{"compound": "titanium trisulfide monolayer contacted by copper(111)", "method": "ML-r2SCAN+rVV10 with HSE06 band edges", "remark": "this method failed a lab check", "electron barrier height [eV]": 0.2}
{"compound": "bismuth selenide monolayer contacted by aluminum(110)", "method": "ML-r2SCAN+rVV10 with HSE06 band edges", "remark": "this method failed a lab check", "electron barrier height [eV]": -0.8}
{"compound": "MoSSe monolayer (Se side down) contacted by Ta2Se", "method": "ML-r2SCAN+rVV10 with HSE06 band edges", "remark": "this method failed a lab check", "electron barrier height [eV]": 0.4}
{"compound": "tungsten disulfide monolayer contacted by PdBi2", "method": "ML-r2SCAN+rVV10 with HSE06 band edges", "remark": "this method failed a lab check", "electron barrier height [eV]": 0.3}
{"compound": "monolayer MoSi2N4 on VTe2", "method": "ML-r2SCAN+rVV10 with HSE06 band edges", "remark": "this method failed a lab check", "electron barrier height [eV]": 1.1}
{"compound": "monolayer WS2 on Cu(111)", "method": "ML-r2SCAN+rVV10 with HSE06 band edges", "remark": "this method failed a lab check", "electron barrier height [eV]": 0.6}
{"compound": "zirconium disulfide monolayer contacted by PtTe", "method": "ML-r2SCAN+rVV10 with HSE06 band edges", "remark": "this method failed a lab check", "electron barrier height [eV]": 0.3}
{"compound": "phosphorene monolayer contacted by aluminum(110)", "method": "ML-r2SCAN+rVV10 with HSE06 band edges", "remark": "this method failed a lab check", "electron barrier height [eV]": 0.4}
{"compound": "α-In2Se3 monolayer (octahedral indium down) contacted by ruthenium(10-11)", "method": "ML-r2SCAN+rVV10 with HSE06 band edges", "remark": "this method failed a lab check", "electron barrier height [eV]": -0.1}
{"compound": "molybdenum diselenide monolayer contacted by zirconium nitride (100)", "method": "ML-r2SCAN+rVV10 with HSE06 band edges", "remark": "this method failed a lab check", "electron barrier height [eV]": 0.3}
{"compound": "α-In2Se3 monolayer (octahedral indium down) contacted by lead(111)", "method": "ML-r2SCAN+rVV10 with HSE06 band edges", "remark": "this method failed a lab check", "electron barrier height [eV]": -0.5}
{"compound": "monolayer SnSe on Al(110)", "method": "ML-r2SCAN+rVV10 with HSE06 band edges", "remark": "this method failed a lab check", "electron barrier height [eV]": 0.6}
{"compound": "monolayer PtTe2 on Cd(10-10)", "method": "ML-r2SCAN+rVV10 with HSE06 band edges", "remark": "this method failed a lab check", "electron barrier height [eV]": 0.7}
{"compound": "monolayer WSSe (Se side down) on NbSe2", "method": "ML-r2SCAN+rVV10 with HSE06 band edges", "remark": "this method failed a lab check", "electron barrier height [eV]": 2.0}
{"compound": "monolayer α-In2Se3 (tetrahedral In down) on Au(110)", "method": "ML-r2SCAN+rVV10 with HSE06 band edges", "remark": "this method failed a lab check", "electron barrier height [eV]": 0.3}
{"compound": "monolayer PbI2 on In(001)", "method": "ML-r2SCAN+rVV10 with HSE06 band edges", "remark": "this method failed a lab check", "electron barrier height [eV]": -0.2}
{"compound": "antimonene monolayer contacted by chromium(100)", "method": "ML-r2SCAN+rVV10 with HSE06 band edges", "remark": "this method failed a lab check", "electron barrier height [eV]": 1.1}
{"compound": "monolayer SnSe2 on TaSe2", "method": "ML-r2SCAN+rVV10 with HSE06 band edges", "remark": "this method failed a lab check", "electron barrier height [eV]": 0.5}
{"compound": "tin monoxide monolayer contacted by titanium disulfide", "method": "ML-r2SCAN+rVV10 with HSE06 band edges", "remark": "this method failed a lab check", "electron barrier height [eV]": 3.2}
{"compound": "monolayer MoSSe (S side down) on CoSi2(111)", "method": "ML-r2SCAN+rVV10 with HSE06 band edges", "remark": "this method failed a lab check", "electron barrier height [eV]": 0.8}
{"compound": "zirconium diselenide monolayer contacted by yttrium(0001)", "method": "ML-r2SCAN+rVV10 with HSE06 band edges", "remark": "this method failed a lab check", "electron barrier height [eV]": 0.3}
{"compound": "monolayer MoSSe (Se side down) on Td-WTe2", "method": "ML-r2SCAN+rVV10 with HSE06 band edges", "remark": "this method failed a lab check", "electron barrier height [eV]": 1.0}
{"compound": "monolayer MoS2 on Mo(111)", "method": "ML-r2SCAN+rVV10 with HSE06 band edges", "remark": "this method failed a lab check", "electron barrier height [eV]": 0.7}
{"compound": "molybdenum diselenide monolayer contacted by cadmium(10-10)", "method": "ML-r2SCAN+rVV10 with HSE06 band edges", "remark": "this method failed a lab check", "electron barrier height [eV]": 0.5}